| compound | space group | case | theory | remark | transition level below conduction band (+1/0) [eV] |
|---|---|---|---|---|---|
| Cd$_3$Mg$_2$S$_4$Se | I-4m2 | In$_\text{Cd}$ | ML-r2SCAN with HSE06 band edges | further charges may be stable | 0.04 |
| CdMgTe$_2$ | P-4m2 | Co$_\text{Mg}$ | ML-r2SCAN+rVV10 with HSE06 band edges | further charges may be stable | 2.43 |
| TiO2 | I41/amd | V on Ti's site | ML-HSE06 | further charges may be stable | 1.57 |
| CoGeTe | Pbca | F on Te's site | ML-r2SCAN with HSE06 band edges | further charges may be stable | 0.36 |
| TeSeO4 | Cc | I on Te's site | ML-DD-RSH-CAM | further charges may be stable | 3.33 |
| Mg2TaN3 | P-1 | interstitial H | ML-DD-RSH-CAM | further charges may be stable | 0.18 |
| As$_4$CdMgSn$_2$ | I-4 | H$_\text{i}$ | ML-HSE06 | further charges may be stable | 0.02 |
| ZnSe | P3221 | Br on Se's site | ML-r2SCAN+rVV10 with HSE06 band edges | further charges may be stable | 0.00 |
| Zn2ThO4 | Cmmm | Al on Zn's site | ML-r2SCAN with HSE06 band edges | further charges may be stable | 0.00 |
| YCuOTe | P-1 | Y on Cu's site | ML-HSE06 | further charges may be stable | 0.82 |
| Al$_3$InP$_4$ | P-43m | Sn$_\text{In}$ | ML-r2SCAN with HSE06 band edges | further charges may be stable | 0.09 |
| CdZnS2 | Pmc21 | Ni on Zn's site | ML-HSE06 | further charges may be stable | 2.31 |
| AsGaHgSe | R3m | Se$_\text{As}$ | ML-HSE06 | further charges may be stable | 0.01 |
| AsBe$_2$Ge$_2$P$_3$ | C2 | Sb$_\text{Ge}$ | ML-DD-RSH-CAM | further charges may be stable | 0.08 |
| zinc silicon arsenide (ZnSiAs$_2$) | I-42d | Ni$_\text{Zn}$ | ML-r2SCAN with HSE06 band edges | further charges may be stable | 1.67 |
| SSeSi | P2$_1$/c | In$_\text{Se}$ | ML-r2SCAN+rVV10 with HSE06 band edges | further charges may be stable | 2.08 |